Estimates, from a fitted model

# ML-estimated bandgap [eV]; ML-estimated bulk modulus [GPa]; ML-estimated melting point [K]
Rb<sub>3</sub>Bi<sub>1.98</sub>In<sub>0.02</sub>Br<sub>9</sub>: 2.56 13.2 860
TiS<sub>0.63</sub>Se<sub>1.37</sub>: 0.25 42.1 1400
K<sub>1.8</sub>Li<sub>0.2</sub>Co<sub>3</sub>O<sub>4</sub>: 1.90 62 1400
Mg<sub>2</sub>AgGaSe<sub>4</sub>: 2.45 53 1300
LiCB6: 2.45 178 2200
YAgAs<sub>2</sub>S<sub>6</sub>: 1.84 35.1 940
Ba<sub>5</sub>Ge<sub>3</sub>S<sub>11</sub>: 3.11 35.1 1500
FeBi<sub>0.9</sub>Lu<sub>0.1</sub>Se<sub>3</sub>O<sub>9</sub>: 2.51 44.8 930